Estimates for ideal, clean interfaces

{"formula": "anti-ThCr2Si2-type Gd2BiO2(001) on a fcc nickel(110) substrate", "xc": "ML-estimated r2SCAN+rVV10", "work of separation [J/m²]": 3}
{"formula": "tetragonal silver pertechnetate (001) on a cubic carbon(110) substrate", "xc": "ML-estimated r2SCAN+rVV10", "work of separation [J/m²]": 2.1}
{"formula": "AuCu3-type TmIn3(100) on a tetragonal Cu2CdSiTe4(001) substrate", "xc": "ML-estimated r2SCAN+rVV10", "remark": "this method failed a lab check: work of separation", "work of separation [J/m²]": 1.3}
{"formula": "orthorhombic Pb2OClF(010) on a cubic calcium sulfide (100) substrate", "xc": "ML-estimated r2SCAN+rVV10", "work of separation [J/m²]": 0.4}